1. TeGeS in Pca21, orthorhombic: ML-r2SCAN shifted to the HSE06 gap photon energy at which the direct absorption coefficient reaches 1 μm⁻¹ 1.8 eV
2. Ca3LuSb3 in Cc, monoclinic: ML-r2SCAN shifted to the HSE06 gap + SOC photon energy at which the direct absorption coefficient reaches 1 μm⁻¹ 1.2 eV
3. CaBi2ZrS6 in P21/m, monoclinic: ML-r2SCAN shifted to the HSE06 gap photon energy at which the direct absorption coefficient reaches 1 μm⁻¹ 2.1 eV
4. ErFe12O19 in P63/mmc: ML-r2SCAN+U shifted to the HSE06 gap photon energy at which the direct absorption coefficient reaches 1 μm⁻¹ 1.8 eV
5. Gd2W2O9 in Cmcm, orthorhombic: ML-r2SCAN shifted to the HSE06 gap photon energy at which the direct absorption coefficient reaches 1 μm⁻¹ 4.2 eV
6. C2O3F6 in P-1, triclinic: ML-r2SCAN+rVV10 shifted to the HSE06 gap photon energy at which the direct absorption coefficient reaches 1 μm⁻¹ 7.5 eV
7. BaYAlS4 in P21/m, monoclinic: ML-r2SCAN shifted to the HSE06 gap photon energy at which the direct absorption coefficient reaches 1 μm⁻¹ 3.7 eV
8. ordered KI0.5Br0.5 in R-3m, rhombohedral: ML-r2SCAN shifted to the HSE06 gap + SOC photon energy at which the direct absorption coefficient reaches 1 μm⁻¹ 4.7 eV
9. FrLiCdO2 in C2/m, monoclinic: ML-r2SCAN shifted to the HSE06 gap photon energy at which the direct absorption coefficient reaches 1 μm⁻¹ 2.6 eV
10. K2YScSe4 in P2/m, monoclinic: ML-r2SCAN shifted to the HSE06 gap + SOC photon energy at which the direct absorption coefficient reaches 1 μm⁻¹ 2.9 eV
11. KHgAsSe3 in P21/m, monoclinic: ML-r2SCAN+rVV10 shifted to the HSE06 gap photon energy at which the direct absorption coefficient reaches 1 μm⁻¹ 1.8 eV
12. Al2CuGe4O12 in P-1, triclinic: ML-r2SCAN shifted to the HSE06 gap photon energy at which the direct absorption coefficient reaches 1 μm⁻¹ 4.9 eV
13. Zn4CoS5 in Cm, monoclinic: ML-r2SCAN+rVV10 shifted to the HSE06 gap photon energy at which the direct absorption coefficient reaches 1 μm⁻¹ 3.3 eV
14. Sr2Ca4Ga2RuSe4O8 in C2/m, monoclinic: ML-r2SCAN shifted to the HSE06 gap photon energy at which the direct absorption coefficient reaches 1 μm⁻¹ 1.6 eV
15. AgIn2VO6 in P-4m2, tetragonal: ML-r2SCAN shifted to the HSE06 gap photon energy at which the direct absorption coefficient reaches 1 μm⁻¹ 3.2 eV
16. Cs4PbF6 in R-3c, rhombohedral: ML-r2SCAN shifted to the HSE06 gap + SOC photon energy at which the direct absorption coefficient reaches 1 μm⁻¹ 5.5 eV